Output of a DFT surrogate for known or invented materials (not calculations).

compound	symmetry	functional	predicted absorption edge offset above Eg [eV]
RbLiMnTe2 (rubidium lithium manganese telluride)	I-4m2, tetragonal	ML-r²SCAN+rVV10 shifted to the HSE06 gap	0.294
Al5As3S3	Cm, monoclinic	ML-r²SCAN shifted to the HSE06 gap	0.875
Sr4NaH6ICl2	P-1, triclinic	ML-r²SCAN shifted to the HSE06 gap	0.343
Ag3SnCl5 (silver tin chloride)	P212121, orthorhombic	ML-r²SCAN+rVV10 shifted to the HSE06 gap	0.173
LiAl2O2N	Pnnm	ML-r²SCAN+rVV10 shifted to the HSE06 gap	0.297
CaSiF6	R-3m, rhombohedral	ML-r²SCAN shifted to the HSE06 gap	0.599
Tl5H7 (thallium hydride)	P-1, triclinic	ML-r²SCAN shifted to the HSE06 gap	0.328
MgAl2Co10S17 (magnesium aluminum cobalt sulfide)	F-43m, cubic	ML-r²SCAN shifted to the HSE06 gap	0.259
B24H16N2	Cm	ML-r²SCAN+rVV10 shifted to the HSE06 gap	0.112
Zr2(SbO4)2(SO4)	Cc	ML-r²SCAN shifted to the HSE06 gap	0.383
InFeNiZnO5	P3m1, trigonal	ML-r²SCAN+rVV10 shifted to the HSE06 gap	0.267
Au9Ag2Al8Li6Se3S4	C2, monoclinic	ML-r²SCAN shifted to the HSE06 gap	0.548
CaCd2O3 (calcium cadmium oxide)	P21/c, monoclinic	ML-r²SCAN shifted to the HSE06 gap	0.706
BaZnSbF7	P21/c	ML-r²SCAN shifted to the HSE06 gap	0.100
Sr3Ce2ThN6 (strontium cerium thorium nitride)	C2/m, monoclinic	ML-r²SCAN shifted to the HSE06 gap	0.097
RbCaIrH6 (rubidium calcium iridium hydride)	F-43m, cubic	ML-r²SCAN shifted to the HSE06 gap + SOC	0.437
C12H12Na2O14K2	P-1	ML-r²SCAN+rVV10 shifted to the HSE06 gap	0.121
Ti2CuSbO6	Cm, monoclinic	ML-r²SCAN shifted to the HSE06 gap	0.097
Rb2CoPd2S4 (rubidium cobalt palladium sulfide)	Fmmm, orthorhombic	ML-r²SCAN+rVV10 shifted to the HSE06 gap	0.174
NaInCd2O4 (sodium indium cadmium oxide)	I-4m2, tetragonal	ML-r²SCAN shifted to the HSE06 gap + SOC	0.556
KLiSrH4 (potassium lithium strontium hydride)	Cmcm, orthorhombic	ML-r²SCAN shifted to the HSE06 gap	0.409
V9Rb3Se6S2O38	P-4, tetragonal	ML-r²SCAN+rVV10 shifted to the HSE06 gap	0.062
NaCaCoH6 (sodium calcium cobalt hydride)	F-43m, cubic	ML-r²SCAN shifted to the HSE06 gap	0.597
C12H16N2O5S	P-1	ML-r²SCAN+rVV10 shifted to the HSE06 gap	0.047